These calculated values have been blurred a little, so none is exact

Within approximate HSE06, the La_Hf-La_Hf complex in ferroelectric orthorhombic HfO2 (remark: the host may rearrange around La_Hf–La_Hf(+1); the host may rearrange around La_Hf(+1)) is found to have an energy lowering upon pairing, La_Hf(0) + La_Hf(+1) → La_Hf–La_Hf(+1) of 0.24 eV.

Within approximate HSE06, the Ga_Si-V_C complex in 4H-SiC in P63mc is found to have a binding energy (positive if they attract) (Ga_Si(-1) + v_C(0) → Ga_Si–v_C(-1)) of 0.94 eV.

The C_Si-Co_i complex in diamond cubic Si in Fd-3m was studied in approximate HSE06, where its binding energy of the pair in charge state +1 equals -0.5 eV.